Within an ML model of the study of a defect (r²SCAN, against HSE06's band edges), substitutional gallium on the strontium site (Ga_{Sr}) in Sr3Ti2O7 (I4/mmm, no. 139) (remark: further charges may be stable) is found to have an E_form (mid-gap Fermi level, growth conditions favoring the defect) of 0.8 eV.